Estimates, from a fitted model

# ML-estimated Poisson's ratio ν; ML-estimated thermal conductivity κ [W m⁻¹ K⁻¹]; ML-estimated compression modulus [GPa]; ML-estimated Debye temperature Θ_D [K]; ML-estimated volume per atom [Å³/atom]
SnCl (tin chloride) = 0.31 4.79 21.9 164 29.1
La2Y6Co3S15 (lanthanum yttrium cobalt sulfide) = 0.29 1.29 78 316 20.9
MgIr = 0.29 102 156 323 15.03
Ta2AlB2 = 0.21 30.8 238 518 11.84
Sc2B3S2I11 = 0.27 1.05 12.4 124 34.7
V4CS3 = 0.23 8.2 155 528 12.92
Co-Ir compound Co0.99Ir0.01 = 0.31 130 194 449 11.10
Ni2NaPO4 = 0.29 4.74 100 499 11.14
VTiSi = 0.28 23.9 150 515 14.50
Ba0.92Ni4Sb10.2Sn1.8 = 0.26 10.9 77 253 23.6
Rb2As (rubidium arsenide) (Pnma) = 0.29 0.69 17.7 152 37.8
NaH2IO = 0.31 1.17 16.0 191 18.87
Tl3AlF6 (thallium aluminum fluoride) = 0.31 0.80 32.7 188 17.99
Sc2Al2Si2N = 0.22 18.1 110 552 15.96
Al3.89C2.2N0.8 = 0.23 11.9 180 793 11.14
Hf2V8NO9 = 0.28 4.11 187 527 10.50
Ca3Eu2Ru3O12 (calcium europium ruthenium oxide) = 0.31 3.36 162 437 12.27
Tm2Zr3 (P63/mmc) = 0.30 12.3 68 227 25.6
Mn-Cu compound Mn0.85Cu0.15 = 0.24 12.2 98 405 13.31
Ti2SnN (titanium tin nitride) (P63/mmc) = 0.28 24.4 161 414 14.35
ZrHf4C4N = 0.18 33.0 244 560 12.54
Ca5H16Se3O22 = 0.31 1.61 44.6 387 10.61
TaCa4Ge4N = 0.23 3.75 70 308 21.3
CePrSe3 (cerium praseodymium selenide) = 0.29 0.92 71 229 26.8
PH6SeO6 = 0.32 1.10 25.3 324 9.99
La0.8Ce0.2 = 0.26 9.1 25.3 137 36.9
LiLa3H18Pb5 = 0.27 1.48 33.9 225 13.86
ScBr3 (scandium bromide) = 0.25 1.70 15.5 165 30.5
Zr-Nb compound Zr0.95Nb0.05 = 0.34 14.3 91 247 23.0